Crystal; Space group; System; Theory; Remark; Result
La2Sn10Te9; R-3m; -; ML-r2SCAN+rVV10; -; enthalpy of formation -0.5 eV/atom
SrLaAs; Pnma; -; ML-r2SCANh; -; enthalpy of formation -1.1 eV/atom
Pt2AuAl4; C2/m; -; ML-DFT-r2SCAN; -; plasma frequency ωp 6.3 eV
Ag15SrO(CN2)7(OH); Cm; -; ML-r2SCAN+rVV10; -; estimated band gap 1.1 eV
BaZrO3; Pnma; Ce on Ba's site; ML-DFT-HSE06; further charges may be stable; (1+/0) thermodynamic transition level above the valence band edge 4.7 eV
a-MgHfO3 in contact with GaN; -; -; ML-r2SCAN with hybrid band edges; "a learned potential made the glass; this method failed a lab check"; electron tunneling barrier 1.7 eV
Si1−xGex (x = 0.46875)/Si0.71875Ge0.15625Sn0.125 heterojunction on a (001) Si0.75Ge0.25 substrate; -; -; ML-HSE06 with spin–orbit coupling; this method failed a lab check; valence band offset ΔEv (positive if lower in Si0.71875Ge0.15625Sn0.125) -0.1 eV
Li2SrRuSi; P4/nmm; -; ML-DFT-r2SCAN; -; shear modulus 18 GPa
La17Bi6ScO36; P1; point defect Va_O, at the chemical potential limit most favorable to the defect; ML-r2SCAN with HSE06 band edges; further charges may be stable; formation energy ΔEf with the Fermi level at the center of the bandgap 1.7 eV
film of Pb(111) on rutile-type TiO2(100); -; -; ML-r2SCAN+rVV10; this method failed a lab check; interface separation energy 0.4 J/m^2
Pm-3m TlBr(110) on Pnma LaInO3(100); -; -; ML-r2SCAN+rVV10; this method failed a lab check; work of separation per unit area 0.8 J/m^2
Zr2Co2GeC5; Im-3m; (321) surface plane; an ML model of the study of adsorption in HSE06 (starting from r2SCAN's structures); -; adsorption energy E_ads of H at the HSE06 level -0.9 eV
PtSe2 monolayer on a PtTe electrode; -; -; ML-r2SCAN+rVV10 with HSE06 band edges; this method failed a lab check; n-SBH 0.8 eV
TiS3 monolayer on a HfSiS electrode; -; -; ML-r2SCAN+rVV10 with HSE06 band edges; this method failed a lab check; n-SBH 0.3 eV
CH5ClNO3PZn; P21/c; -; ML-r2SCAN+rVV10; -; enthalpy of formation -1.1 eV/atom
HfTiAsP; P3m1; -; ML-DFT-PBEsol; -; resistivity ρ at 300 K 29 μΩ-cm
In0.5Ga0.5As0.0625Sb0.9375/CdS heterojunction on a (001) Al0.9375Ga0.0625Sb substrate; -; -; ML-HSE06 with spin–orbit coupling; this method failed a lab check; conduction band offset ΔEc (positive if lower in In0.5Ga0.5As0.0625Sb0.9375) -0.3 eV
Fm-3m GeTe(100) covered by Pnma LaYO3(100); -; -; ML-r2SCAN+rVV10 with HSE06 band edges; -; valence band offset ΔEv (positive if lower in GeTe) -3.6 eV
Gd2Hf6Mo6O27; P1; -; ML-DFT-r2SCAN; -; estimated band gap 0.5 eV
α-In2Se3 monolayer (octahedral In down) on a Pd(111) electrode; -; -; ML-r2SCAN+rVV10 with HSE06 band edges; this method failed a lab check; n-SBH -0.2 eV
Mn7GeW4O20; P-4; (210) surface, from the bulk band edges; ML-DFT-HSE06; -; IP 6.0 eV
CH3LaO7S; P43; O vacancy diffusion, ion charge: -2, path: the easiest; ML-r2SCAN+U on a learned potential's paths; -; Em 0.6 eV
Pt6As; Pmna; -; ML-DFT-r2SCAN; -; estimated band gap 0.0 eV
amorphous 74ZnO·17SiO2·9TeO2; -; -; ML-r2SCAN+rVV10; a learned potential made the glass; formation energy per atom -1.9 eV/atom